Calculated results with some random noise added

1. zinc selenide, Al<sub>Zn</sub>–N<sub>Se</sub>: approximate DFT-HSE06 binding energy E<sub>b</sub> (neutral pair from neutral constituents, positive = bound) 2.88 eV
2. monoclinic hafnium oxide, N<sub>O</sub>–H<sub>i</sub>: approximate DFT-HSE06 binding energy E<sub>b</sub> ((N<sub>O</sub>-H<sub>i</sub>)<sup>×</sup> formed from N<sub>O</sub>′ + H<sub>i</sub><sup>•</sup>, positive = bound) 0.72 eV
3. α-Al2O3 in R-3c, Zr on Al's site next to Zr on Al's site: approximate DFT-HSE06 trap level E<sub>t</sub> − E<sub>v</sub> (1-/0) 6.05 eV
4. hexagonal boron nitride, diffusion of interstitial hydrogen, +1 charge state: approximate DFT-r2SCAN migration barrier in the (0 0 1) plane 0.67 eV
5. bulk 2H-tungsten disulfide, diffusion of the N<sub>S</sub>-V<sub>S</sub> complex, +1 charge state: approximate DFT-r2SCAN migration barrier in the (0 0 1) plane 3.19 eV
6. gallium arsenide, Ga<sub>As</sub>–Zn<sub>Ga</sub>: approximate DFT-HSE06 binding energy E<sub>b</sub> ((Ga<sub>As</sub>-Zn<sub>Ga</sub>)′ formed from Ga<sub>As</sub><sup>×</sup> + Zn<sub>Ga</sub>′, positive = bound) 1.04 eV
7. MgO in Fm-3m, F on O's site next to Sc on Mg's site: approximate DFT-HSE06 binding energy E<sub>b</sub> (neutral pair from neutral constituents, positive = bound) 0.33 eV
8. 4H-SiC in P63mc, Cl on C's site next to a vacancy of C: approximate DFT-HSE06 (remark: Cl_C–v_C(+1) has rearranged away from the named sites) binding energy E<sub>b</sub> (Fermi level in the middle of the gap, positive = bound) 1.96 eV
9. m-zirconia, Ca<sub>Zr</sub>–Ga<sub>Zr</sub>: approximate DFT-HSE06 (remark: the host may rearrange around Ca_Zr–Ga_Zr(0); the host may rearrange around Ca_Zr(0)) binding energy E<sub>b</sub> ((Ca<sub>Zr</sub>-Ga<sub>Zr</sub>)<sup>×</sup> formed from Ca<sub>Zr</sub><sup>×</sup> + Ga<sub>Zr</sub><sup>×</sup>, positive = bound) 0.83 eV
10. germanium, C<sub>Ge</sub>–O<sub>i</sub>: approximate DFT-HSE06 binding energy E<sub>b</sub> (Fermi level at the conduction band minimum, positive = bound) 0.76 eV
11. α-quartz SiO2 in P3221, B on Si's site next to Ga on Si's site: approximate DFT-HSE06 (remark: the host may rearrange around B_Si–Ga_Si(0)) trap level E<sub>t</sub> − E<sub>v</sub> (1-/0) 2.32 eV